Properties predicted by machine learning for known or invented materials (not simulated directly):

[ML-DFT-r2SCAN] monoclinic scandium ruthenium germanide (Sc4RuGe) in P21/m: interband ε2 at 5 eV = 8.20
[ML-DFT-r2SCAN] tetragonal holmium titanium rhodium arsenide (Ho2TiRh4As3) in P-4m2: interband ε2 at 5 eV = 9.1
[ML-DFT-r2SCAN] orthorhombic calcium rhodium silicide (Ca2RhSi) in Amm2: interband ε2 at 5 eV = 4.02
[ML-DFT-r2SCAN] orthorhombic AgZn2Al7Sc3Ca in Pmmm: interband ε2 at 5 eV = 7.81